Learned estimates of DFT results for possibly hypothetical materials.

Q: What does ML-r2SCAN+rVV10 with HSE06 band edges give for InSb(110) [F-43m] grown on BiAlO3(11-20) [R3c]?
A: The valence offset (film less substrate) is 2.64 eV.

Task: estimate the ML-r2SCAN+rVV10 with HSE06 band edges result for Fm-3m PbF2(111) on Cmce Bi2TeO6(010).
Answer: valence offset (film less substrate) -0.29 eV

Q: What does ML-r2SCAN+rVV10 with HSE06 band edges give for ZrO2(100) [P42/nmc] grown on Li2O(111) [Fm-3m]?
A: The valence offset (film less substrate) is -0.36 eV.

Q: What does ML-r2SCAN+rVV10 with HSE06 band edges give for SrCu2O2(100) [I41/amd] grown on CuBS2(103) [I-42d]?
A: The valence offset (film less substrate) is 0.47 eV.

Q: What does ML-r2SCAN+rVV10 with HSE06 band edges give for CaWO4(112) [I41/a] grown on CuGaSe2(110) [I-42d]?
A: The valence offset (film less substrate) is -3.65 eV.

Task: estimate the ML-r2SCAN+rVV10 with HSE06 band edges result for ZnP2(001) [P43212] grown on Ba2NF(10-14) [R-3m].
Answer: valence offset (film less substrate) -0.17 eV

Task: estimate the ML-r2SCAN+rVV10 with HSE06 band edges result for AgGaTe2(110) [I-42d] grown on SrBi2O4(100) [C2/m].
Answer: valence offset (film less substrate) 1.72 eV

Task: estimate the ML-r2SCAN+rVV10 with HSE06 band edges result for AlAsO4(10-12) [P3121] grown on SiO2(10-11) [P3221], fit 4.
Answer: valence offset (film less substrate) -0.27 eV

Q: What does ML-r2SCAN+rVV10 with HSE06 band edges give for PrOCl(001) [P4/nmm] grown on PdAs2O6(010) [Pmna] (remark: 4f levels left out)?
A: The valence offset (film less substrate) is 1.07 eV.

Task: estimate the ML-r2SCAN+rVV10 with HSE06 band edges result for BaTiO3(100) [Amm2] grown on SnSe(100) [Pnma].
Answer: valence offset (film less substrate) -2.72 eV

Task: estimate the ML-r2SCAN+rVV10 with HSE06 band edges result for P21/c NdCuS2(001) on Pnma GeS(100) (remark: 4f levels left out).
Answer: valence offset (film less substrate) -0.54 eV

Q: What does ML-r2SCAN+rVV10 with HSE06 band edges give for Pnma Sb2S3(100) on P-4m2 Si3Ge(112) [diamond structure (110)]?
A: The valence offset (film less substrate) is -0.95 eV.

Q: What does ML-r2SCAN+rVV10 with HSE06 band edges give for BaAgSb(10-12) [P63/mmc] grown on CaSnO3(010) [Pnma]?
A: The valence offset (film less substrate) is 3.87 eV.

Task: estimate the ML-r2SCAN+rVV10 with HSE06 band edges result for Lu2O3(110) [Ia-3] grown on CaF2(110) [Fm-3m].
Answer: valence offset (film less substrate) 3.15 eV

Task: estimate the ML-r2SCAN+rVV10 with HSE06 band edges result for Ama2 Sr2GeSe4(010) on Ibam SiSe2(110).
Answer: valence offset (film less substrate) 1.37 eV

Q: What does ML-r2SCAN+rVV10 with HSE06 band edges give for LaOS(111) [Cmce] grown on SrMg2Bi2(0001) [P-3m1]?
A: The valence offset (film less substrate) is -1.58 eV.

Q: What does ML-r2SCAN+rVV10 with HSE06 band edges give for SrBi2Ta2O9(100) [Cmc21] grown on ZnSe(110) [F-43m]?
A: The valence offset (film less substrate) is -2.24 eV.

Task: estimate the ML-r2SCAN+rVV10 with HSE06 band edges result for Pm-3m Mg3NF3(100) on I4/mmm La2O2Te(103).
Answer: valence offset (film less substrate) -1.97 eV

Q: What does ML-r2SCAN+rVV10 with HSE06 band edges give for C2/c Ba2ZnO3(001) on F-43m GaAs(110)?
A: The valence offset (film less substrate) is -2.33 eV.

Task: estimate the ML-r2SCAN+rVV10 with HSE06 band edges result for CaF2(111) [Fm-3m] grown on SnF4(001) [I4/mmm], fit 2.
Answer: valence offset (film less substrate) 2.84 eV

Q: What does ML-r2SCAN+rVV10 with HSE06 band edges give for BiFeO3(11-20) [R3c] grown on CuGaSe2(110) [I-42d]?
A: The valence offset (film less substrate) is -1.97 eV.

Task: estimate the ML-r2SCAN+rVV10 with HSE06 band edges result for BN(0001) [P63/mmc] grown on BaS(100) [Fm-3m].
Answer: valence offset (film less substrate) -1.79 eV

Task: estimate the ML-r2SCAN+rVV10 with HSE06 band edges result for MgAl2C2(10-11) [P-3m1] grown on HfO2(110) [Fm-3m].
Answer: valence offset (film less substrate) 3.33 eV

Q: What does ML-r2SCAN+rVV10 with HSE06 band edges give for Pm-3m Ca3PN(100) on R-3m GeSb2Te4(0001)?
A: The valence offset (film less substrate) is 0.22 eV.

Q: What does ML-r2SCAN+rVV10 with HSE06 band edges give for Th3N4(01-15) [R-3m] grown on K2HgO2(110) [I4/mmm], fit 2?
A: The valence offset (film less substrate) is 2.38 eV.

Task: estimate the ML-r2SCAN+rVV10 with HSE06 band edges result for NaMgF3(010) [Pnma] grown on BN(100) [F-43m].
Answer: valence offset (film less substrate) -4.97 eV

Task: estimate the ML-r2SCAN+rVV10 with HSE06 band edges result for F-43m ZnS(110) on P-3m1 Li2CeN2(0001).
Answer: valence offset (film less substrate) -1.04 eV

Q: What does ML-r2SCAN+rVV10 with HSE06 band edges give for BeAl2O4(101) [Pnma] grown on Na3OCl(100) [Pm-3m]?
A: The valence offset (film less substrate) is -1.27 eV.

Task: estimate the ML-r2SCAN+rVV10 with HSE06 band edges result for CaMnO3(010) [Pnma] grown on Ca4P2O(001) [I4/mmm].
Answer: valence offset (film less substrate) -1.99 eV

Task: estimate the ML-r2SCAN+rVV10 with HSE06 band edges result for AlGa3N4(010) [Cm] [wurtzite (11-20)] grown on XeIF7(001) [I4/m].
Answer: valence offset (film less substrate) 3.31 eV

Q: What does ML-r2SCAN+rVV10 with HSE06 band edges give for PbTiO3(100) [Pm-3m] grown on CsAu(110) [Pm-3m]?
A: The valence offset (film less substrate) is -1.91 eV.

Task: estimate the ML-r2SCAN+rVV10 with HSE06 band edges result for CaS(100) [Fm-3m] grown on GeS(100) [Pnma].
Answer: valence offset (film less substrate) -0.83 eV